{"compound": "Na2PtTe2", "space_group": "Cmc21", "system": "single Te ↔ Na site swap, charge: 0", "method": "ML-DFT (r2SCAN)", "energy to exchange two nearby atoms [eV]": 2.62}
{"compound": "Ca2LuSbO6", "space_group": "P21/c", "system": "Ca and Sb on each other's sites, charge: 0", "method": "ML-DFT (r2SCAN)", "energy to exchange two nearby atoms [eV]": 3.27}
{"compound": "Cs2SnTe4", "space_group": "Pnma", "system": "Te and Sn on each other's sites, charge: 0", "method": "ML-r²SCAN+rVV10", "energy to exchange two nearby atoms [eV]": 1.73}
{"compound": "WMo", "space_group": "Cmmm", "system": "single Mo ↔ W site swap, charge: 0", "method": "ML-DFT (r2SCAN)", "energy to exchange two nearby atoms [eV]": -0.02}
{"compound": "Ba2TiSiP4", "space_group": "Cmc21", "system": "Ti and Si on each other's sites, charge: 0", "method": "ML-DFT (r2SCAN)", "energy to exchange two nearby atoms [eV]": 0.97}
{"compound": "Ti5TaSn2", "space_group": "I4/mmm", "system": "single Sn ↔ Ti site swap, charge: 0", "method": "ML-DFT (r2SCAN)", "energy to exchange two nearby atoms [eV]": 1.10}
{"compound": "Na2ZrNp2Re2O11", "space_group": "Fddd", "system": "single Zr ↔ Re site swap, charge: 0", "method": "ML-r²SCAN+U", "energy to exchange two nearby atoms [eV]": 1.10}
{"compound": "HfPt5P", "space_group": "P4/mmm", "system": "single Pt ↔ P site swap, charge: 0", "method": "ML-DFT (r2SCAN)", "energy to exchange two nearby atoms [eV]": 2.20}
{"compound": "TiGa2BPd2", "space_group": "P6222", "system": "single Ti ↔ Pd site swap, charge: 0", "method": "ML-DFT (r2SCAN)", "energy to exchange two nearby atoms [eV]": 1.39}
{"compound": "Sr3MnO5", "space_group": "P4/mmm", "system": "single Sr ↔ Mn site swap, charge: 0", "method": "ML-r²SCAN+U", "energy to exchange two nearby atoms [eV]": 5.08}
{"compound": "Pt3CTe", "space_group": "P-3", "system": "single C ↔ Te site swap, charge: 0", "method": "ML-DFT (r2SCAN)", "energy to exchange two nearby atoms [eV]": 4.50}
{"compound": "BaCuCrTe3", "space_group": "Cmcm", "system": "single Cu ↔ Cr site swap, charge: 0", "method": "ML-r²SCAN+rVV10", "energy to exchange two nearby atoms [eV]": 1.21}
{"compound": "BaPaTaO6", "space_group": "Pna21", "system": "Ba and Pa on each other's sites, charge: 0", "method": "ML-DFT (r2SCAN)", "energy to exchange two nearby atoms [eV]": 3.58}
{"compound": "Cd3PdAl10Se20", "space_group": "C2/m", "system": "single Al ↔ Pd site swap, charge: 0", "method": "ML-DFT (r2SCAN)", "energy to exchange two nearby atoms [eV]": 0.64}
{"compound": "Nb3Ga2N", "space_group": "P4132", "system": "Ga and Nb on each other's sites, charge: 0", "method": "ML-DFT (r2SCAN)", "energy to exchange two nearby atoms [eV]": 3.07}
{"compound": "Sc2O2Se", "space_group": "Fddd", "system": "single O ↔ Se site swap, charge: 0", "method": "ML-DFT (r2SCAN)", "energy to exchange two nearby atoms [eV]": 3.97}
{"compound": "ZrGeSi", "space_group": "P-6m2", "system": "Si and Ge on each other's sites, charge: 0", "method": "ML-DFT (r2SCAN)", "energy to exchange two nearby atoms [eV]": -0.17}
{"compound": "Ca2Ag3Si5", "space_group": "Ibam", "system": "single Ag ↔ Si site swap, charge: 0", "method": "ML-DFT (r2SCAN)", "energy to exchange two nearby atoms [eV]": 0.33}
{"compound": "SrMnAs", "space_group": "P213", "system": "single Mn ↔ As site swap, charge: 0", "method": "ML-DFT (r2SCAN)", "energy to exchange two nearby atoms [eV]": 3.78}
{"compound": "Y3Hf2Al6Fe7Si6", "space_group": "P-42m", "system": "single Al ↔ Si site swap, charge: 0", "method": "ML-DFT (r2SCAN)", "energy to exchange two nearby atoms [eV]": 0.15}
{"compound": "ScW2Si2", "space_group": "I4/mmm", "system": "W and Si on each other's sites, charge: 0", "method": "ML-DFT (r2SCAN)", "energy to exchange two nearby atoms [eV]": 3.04}
{"compound": "Nd2Th3", "space_group": "R-3m", "system": "single Nd ↔ Th site swap, charge: 0", "method": "ML-DFT (r2SCAN)", "energy to exchange two nearby atoms [eV]": -0.08}
{"compound": "Ge4Si3O10", "space_group": "Pbca", "system": "single Ge ↔ Si site swap, charge: 0", "method": "ML-DFT (r2SCAN)", "energy to exchange two nearby atoms [eV]": 2.34}
{"compound": "NaWSi2", "space_group": "I4/mmm", "system": "single W ↔ Si site swap, charge: 0", "method": "ML-DFT (r2SCAN)", "energy to exchange two nearby atoms [eV]": 3.16}
{"compound": "C6H12PN3", "space_group": "R3m", "system": "single C ↔ H site swap, charge: 0", "method": "ML-DFT (r2SCAN)", "energy to exchange two nearby atoms [eV]": 0.62}
{"compound": "ZnCoGaO4", "space_group": "R3m", "system": "single Ga ↔ Zn site swap, charge: 0", "method": "ML-DFT (r2SCAN)", "energy to exchange two nearby atoms [eV]": -0.02}
{"compound": "Sr2RuHfO6", "space_group": "C2/m", "system": "single Hf ↔ Ru site swap, charge: 0", "method": "ML-DFT (r2SCAN)", "energy to exchange two nearby atoms [eV]": 0.24}
{"compound": "ScSe", "space_group": "P-3m1", "system": "single Sc ↔ Se site swap, charge: 0", "method": "ML-r²SCAN+rVV10", "energy to exchange two nearby atoms [eV]": 7.26}
{"compound": "Cu7SnS8", "space_group": "F-43m", "system": "Cu and S on each other's sites, charge: 0", "method": "ML-DFT (r2SCAN)", "energy to exchange two nearby atoms [eV]": 2.20}
{"compound": "Er4Ni7Ge6", "space_group": "P6mm", "system": "Ge and Ni on each other's sites, charge: 0", "method": "ML-DFT (r2SCAN)", "energy to exchange two nearby atoms [eV]": 1.50}
{"compound": "GaInN2", "space_group": "Pmc21", "system": "single In ↔ Ga site swap, charge: 0", "method": "ML-DFT (r2SCAN)", "energy to exchange two nearby atoms [eV]": -0.07}
{"compound": "β′-Gd2Mo3O12", "system": "single Gd ↔ Mo site swap, charge: 0", "method": "ML-DFT (r2SCAN)", "energy to exchange two nearby atoms [eV]": 5.45}